Properties predicted by machine learning for real and hypothetical materials:

When CaAs2Se3S in Pmn2_1, #31 is calculated with ML-r²SCAN (remark: without LO-TO splitting), the top zone-centre optical mode is 322 cm^-1.
We ran ML-r²SCAN on NaO3 in P2_1/c, #14 (remark: without LO-TO splitting) and found that its top zone-centre optical mode is 1157 cm^-1.
When VAlGe in Fdd2 is calculated with ML-r²SCAN (remark: without LO-TO splitting), the top zone-centre optical mode is 366 cm^-1.
We ran ML-r2SCAN+U on MnCu2H8 in C2/m (remark: without LO-TO splitting) and found that its top zone-centre optical mode is 2209 cm^-1.
We ran ML-r²SCAN on ZrTi4MoO13 in C2/m (remark: without LO-TO splitting) and found that its top zone-centre optical mode is 875 cm^-1.
We ran ML-r2SCAN+rVV10 on RbLi3Zn4Sb4 in R3, #146 (remark: without LO-TO splitting) and found that its top zone-centre optical mode is 315 cm^-1.
When TiCuTeMoO8 in Pmma, #51 is calculated with ML-r2SCAN+rVV10 (remark: without LO-TO splitting), the top zone-centre optical mode is 933 cm^-1.
When VNi3P16Pt3Rh in P-1, #2 is calculated with ML-HSE06+D3 (remark: without LO-TO splitting), the top zone-centre optical mode is 509 cm^-1.
When MgSr4Te5 in I-4, #82 is calculated with ML-r²SCAN (remark: without LO-TO splitting), the top zone-centre optical mode is 204 cm^-1.
When Lu2V2O7 in C2, #5 is calculated with ML-r2SCAN+U (remark: without LO-TO splitting), the top zone-centre optical mode is 818 cm^-1.
When TlScSe2 in P6_3/m, #176 is calculated with ML-r2SCAN+rVV10 (remark: without LO-TO splitting), the top zone-centre optical mode is 275 cm^-1.
When K6Hf3Ti2N6O4 in C2/c, #15 is calculated with ML-r²SCAN (remark: without LO-TO splitting), the top zone-centre optical mode is 884 cm^-1.
When ZnBeSe2 in I-42d is calculated with ML-r2SCAN+rVV10 (remark: without LO-TO splitting), the top zone-centre optical mode is 516 cm^-1.
We ran ML-r²SCAN on Ag2Y2ZrS6 in P-1 (remark: without LO-TO splitting) and found that its top zone-centre optical mode is 324 cm^-1.
When RbGeCl3 in Pna21 is calculated with ML-r2SCAN+rVV10 (remark: without LO-TO splitting), the top zone-centre optical mode is 305 cm^-1.
When Cs5Li5Ga2F16 in P1, #1 is calculated with ML-r²SCAN (remark: without LO-TO splitting), the top zone-centre optical mode is 611 cm^-1.